Machine-learning estimates, not calculations

Within estimated r2SCAN+rVV10, orthorhombic BaNb2O6(001) covered by monoclinic ZrTe3(001) (remark: this method failed a lab check: work of separation) is found to have a work of separation W_sep of 0.38 J m⁻².
cubic CaO(100) covered by tetragonal BaS3(001) was studied in estimated r2SCAN+rVV10, where its work of separation W_sep equals 0.32 J m⁻².
I4/mcm Hf2Ge(211) on Fd-3m C(110) was studied in estimated r2SCAN+rVV10 (remark: this method failed a lab check: work of separation), where its work of separation W_sep equals 4.46 J m⁻².
Within estimated r2SCAN+rVV10, tetragonal LuPO4(110) covered by wurtz-stannite Cu2ZnSiS4(110) is found to have a work of separation W_sep of 0.62 J m⁻².
chalcopyrite AgGaTe2(101) covered by trigonal Co2AlSi2(11-20) was studied in estimated r2SCAN+rVV10 (remark: this method failed a lab check: work of separation), where its work of separation W_sep equals 1.27 J m⁻².
Cmcm NiB(111) on P6322 Ni3N(11-21) was studied in estimated r2SCAN+rVV10, where its work of separation W_sep equals 3.65 J m⁻².
Within estimated r2SCAN+rVV10, rhombohedral RbTmS2(10-11) covered by monoclinic CuAl(10-1) (remark: this method failed a lab check: work of separation) is found to have a work of separation W_sep of 0.92 J m⁻².
Within estimated r2SCAN+rVV10, P63/mmc Nd(0001) on Pbam Ru5Si3(010) is found to have a work of separation W_sep of 3.72 J m⁻².
Within estimated r2SCAN+rVV10, β′-NbRu(101) covered by rhombohedral NiS(10-11) is found to have a work of separation W_sep of 3.5 J m⁻².
the interface between Y(0001) and LaB6(111) was studied in estimated r2SCAN+rVV10 (remark: this method has passed no lab check, and failed one on pairs that react), where its work of separation W_sep equals 2.31 J m⁻².
Within estimated r2SCAN+rVV10, fcc Rh(110) covered by cubic YPd3(110) is found to have a work of separation W_sep of 3.72 J m⁻².
Within estimated r2SCAN+rVV10, rhombohedral LaCuO2(01-12) covered by cubic HfPdSn(100) is found to have a work of separation W_sep of 1.57 J m⁻².
tetragonal ZnSiAs2(110) covered by hexagonal Zr5Si3(10-10) was studied in estimated r2SCAN+rVV10 (remark: this method failed a lab check: work of separation), where its work of separation W_sep equals 2.71 J m⁻².
orthorhombic Co2Si(100) covered by B2 PrMg(100) was studied in estimated r2SCAN+rVV10, where its work of separation W_sep equals 3.87 J m⁻².
TiO2(110) (P4_2/mnm) covered by cubic ZnSe2(110) was studied in estimated r2SCAN+rVV10, where its work of separation W_sep equals 0.89 J m⁻².
Within estimated r2SCAN+rVV10, rutile RuO2(100) covered by hexagonal Ta3AlC2(0001) is found to have a work of separation W_sep of 4.92 J m⁻².
Within estimated r2SCAN+rVV10, the interface between Mo(110) and PbWO4(101) (remark: this method failed a lab check: a work of adhesion's change between two substrates) is found to have a work of separation W_sep of 0.85 J m⁻².
Within estimated r2SCAN+rVV10, monoclinic SrGa4O7(100) covered by orthorhombic BeSiN2(100) is found to have a work of separation W_sep of 2.93 J m⁻².
cubic ZrB12(100) covered by B2 YAg(110) was studied in estimated r2SCAN+rVV10, where its work of separation W_sep equals 3.43 J m⁻².
cubic AuZn(100) covered by hexagonal CuS(0001) was studied in estimated r2SCAN+rVV10, where its work of separation W_sep equals 1.9 J m⁻².
tetragonal SrCu2O2(100) covered by tetragonal FePt(101) was studied in estimated r2SCAN+rVV10 (remark: this method failed a lab check: work of separation), where its work of separation W_sep equals 1.37 J m⁻².
orthorhombic Ca3SiO(110) covered by trigonal BaZnO2(10-10) was studied in estimated r2SCAN+rVV10, where its work of separation W_sep equals 1.56 J m⁻².
trigonal CaCd2P2(10-11) covered by rock-salt InTe(111) was studied in estimated r2SCAN+rVV10 (remark: this method failed a lab check: work of separation), where its work of separation W_sep equals 0.59 J m⁻².
Within estimated r2SCAN+rVV10, hexagonal Nb3S4(10-10) covered by tetragonal V3B2(201) is found to have a work of separation W_sep of 2.41 J m⁻².
Within estimated r2SCAN+rVV10, orthorhombic CaTi2O4(010) covered by orthorhombic Nb2C(100) is found to have a work of separation W_sep of 2.83 J m⁻².
Within estimated r2SCAN+rVV10, Pm-3m K3AuO(110) on P4/mmm K2PdCl4(100) is found to have a work of separation W_sep of 0.62 J m⁻².
Within estimated r2SCAN+rVV10, cubic La2Hf2O7(110) covered by tetragonal CsAuCl3(112) is found to have a work of separation W_sep of 0.36 J m⁻².
Within estimated r2SCAN+rVV10, orthorhombic Nb2B3(010) covered by tetragonal Mo2B(101) is found to have a work of separation W_sep of 4.66 J m⁻².
rhombohedral YOF(01-12) covered by rhombohedral YI3(0001) was studied in estimated r2SCAN+rVV10, where its work of separation W_sep equals 0.25 J m⁻².
Pm-3n Cr3Si(110) on P42/mnm IrO2(100) was studied in estimated r2SCAN+rVV10, where its work of separation W_sep equals 6.39 J m⁻².
Within estimated r2SCAN+rVV10, orthorhombic Ni2Ge(001) covered by cubic SrPd2(100) is found to have a work of separation W_sep of 2.67 J m⁻².
cubic GaSb(100) covered by hexagonal TiB2(10-11) was studied in estimated r2SCAN+rVV10 (remark: this method failed a lab check: work of separation), where its work of separation W_sep equals 1.86 J m⁻².